According to ML-r²SCAN shifted to the HSE06 gap, Ag₂CdSiTe₃Se (No. 8) has a direct optical absorption onset E_onset at 10 μm⁻¹ of 2.30 eV.

According to ML-r²SCAN+rVV10 shifted to the HSE06 gap, K₂Pd₃SnSe₆ (No. 109) has a direct optical absorption onset E_onset at 10 μm⁻¹ of 2.21 eV.

At the ML-r²SCAN+rVV10 shifted to the HSE06 gap level, C12H9Cl5AlN3S3 (P21/m) shows a direct optical absorption onset E_onset at 10 μm⁻¹ of 3.76 eV.

According to ML-r²SCAN shifted to the HSE06 gap + spin-orbit coupling, NaSn₃SbTe₅ (No. 160) has a direct optical absorption onset E_onset at 10 μm⁻¹ of 0.85 eV.

According to ML-r²SCAN shifted to the HSE06 gap, InP3N6 (P21/c) has a direct optical absorption onset E_onset at 10 μm⁻¹ of 5.01 eV.

According to ML-r²SCAN shifted to the HSE06 gap, MgInH₅ (No. 57) has a direct optical absorption onset E_onset at 10 μm⁻¹ of 4.75 eV.

According to ML-r²SCAN+rVV10 shifted to the HSE06 gap, NbSbF₁₀ (No. 2) has a direct optical absorption onset E_onset at 10 μm⁻¹ of 7.51 eV.

According to ML-r²SCAN shifted to the HSE06 gap, CoPO4 (Cmcm) has a direct optical absorption onset E_onset at 10 μm⁻¹ of 2.80 eV.

At the ML-r²SCAN shifted to the HSE06 gap level, RbGdS₂O₈ (No. 130) shows a direct optical absorption onset E_onset at 10 μm⁻¹ of 8.22 eV.

At the ML-r²SCAN shifted to the HSE06 gap + spin-orbit coupling level, LuGd₃O₆ (No. 148) shows a direct optical absorption onset E_onset at 10 μm⁻¹ of 5.96 eV.

According to ML-r²SCAN shifted to the HSE06 gap, Ba4Sr5MgO16 (P21) has a direct optical absorption onset E_onset at 10 μm⁻¹ of 5.64 eV.

At the ML-r²SCAN+rVV10 shifted to the HSE06 gap level, C₁₄H₈N₂O₂ (No. 14) shows a direct optical absorption onset E_onset at 10 μm⁻¹ of 3.43 eV.

At the ML-r²SCAN shifted to the HSE06 gap level, Ba3NiNb2O9 (P-3m1) shows a direct optical absorption onset E_onset at 10 μm⁻¹ of 4.79 eV.

According to ML-r²SCAN+U shifted to the HSE06 gap, Li₄AlCr₃O₈ (No. 10) has a direct optical absorption onset E_onset at 10 μm⁻¹ of 5.60 eV.

According to ML-r²SCAN+rVV10 shifted to the HSE06 gap, CaYGaS₄ (No. 11) has a direct optical absorption onset E_onset at 10 μm⁻¹ of 4.19 eV.

At the ML-r²SCAN shifted to the HSE06 gap level, K2NaPO4 (P21/m) shows a direct optical absorption onset E_onset at 10 μm⁻¹ of 8.15 eV.